trigonal Cs3SnMo2(SO4)6 [P-3] / ML-r2SCAN+U / estimated band gap with spin-orbit coupling: 2.69 eV
rhombohedral NiHf(SO4)3 [R3c] / ML-r2SCAN+U / estimated band gap with spin-orbit coupling: 4.45 eV
trigonal EuMg2As2 [P-3m1] / ML-r²SCAN / estimated band gap with spin-orbit coupling: 0.15 eV
triclinic Cs2Pu3O8(TeO3)2 [P-1] / ML-r2SCAN+U / estimated band gap with spin-orbit coupling: 1.35 eV
orthorhombic Ru2SbPt [Pmmn] / ML-r²SCAN / estimated band gap with spin-orbit coupling: 0.00 eV
Y4SbIr3O12 [Pccn] / ML-r2SCAN+U / estimated band gap with spin-orbit coupling: 1.53 eV
monoclinic Li3CoFe2O6 [C2/m] / ML-r2SCAN+U / estimated band gap with spin-orbit coupling: 2.17 eV
monoclinic MnCaCo2Bi2 [Pm] / ML-r²SCAN / estimated band gap with spin-orbit coupling: 0.00 eV
cubic B7Ge [P-43m] / ML-HSE06 / estimated band gap with spin-orbit coupling: 2.83 eV
Ba4ThO6 [Cmm2] / ML-HSE06 / estimated band gap with spin-orbit coupling: 4.06 eV
Tl2CuZnF6 [I4/mmm] / ML-HSE06 / estimated band gap with spin-orbit coupling: 3.73 eV
monoclinic Ca3Fe10SnO20 [C2/m] / ML-r2SCAN+U / estimated band gap with spin-orbit coupling: 2.11 eV
Li3AlIn6Te3Se7 [C2/c] / ML-HSE06 / estimated band gap with spin-orbit coupling: 1.50 eV
triclinic Cs4K2Lu2AlH15 [P-1] / ML-HSE06 / estimated band gap with spin-orbit coupling: 3.90 eV
monoclinic Ni2CrAsO6 [P21/c] / ML-GW (G0W0 from r2SCAN) / estimated band gap with spin-orbit coupling: 2.81 eV
triclinic C12H14P2S6 [P-1] / ML-HSE06 / estimated band gap with spin-orbit coupling: 3.29 eV
trigonal CsRbAg2Po2 [P-3m1] / ML-HSE06 / estimated band gap with spin-orbit coupling: 0.19 eV
rhombohedral K3LaS3 [R-3] / ML-HSE06 / estimated band gap with spin-orbit coupling: 3.80 eV
monoclinic Ca3W2Sn3 [C2/m] / ML-r²SCAN / estimated band gap with spin-orbit coupling: 0.00 eV
monoclinic Mg4Ga3Sn3Ru2 [P21/m] / ML-r²SCAN / estimated band gap with spin-orbit coupling: 0.00 eV
Sc3Ni4Si4 [Immm] / ML-r²SCAN / estimated band gap with spin-orbit coupling: 0.00 eV
BaYCoO4 [Aem2] / ML-HSE06 / estimated band gap with spin-orbit coupling: 2.65 eV
Ti2NTe [R3m] / ML-r²SCAN / estimated band gap with spin-orbit coupling: 0.00 eV
rhombohedral K6Ge3Mo3PbO19 [R3] / ML-HSE06 / estimated band gap with spin-orbit coupling: 4.69 eV